Compound  Symmetry  Theory  Remark  Result
Co-B-W glass (33 at.% B and 8 at.% W, balance Co)  -  ML-r²SCAN  a learned potential made the glass; the modulus is about 15% above a fully relaxed glass's  Young's modulus 222 GPa
MgZnNiI6  P-1, triclinic  ML-r2SCAN+U  -  bulk modulus 12 GPa
NaZnBi6  R-3  ML-r²SCAN  -  formation energy 0.0 eV per atom
amorphous B-Al-Mg-O (cation ratio B:Al:Mg = 61:27:12)  -  ML-r²SCAN  a learned potential made the glass  static dielectric constant 5.3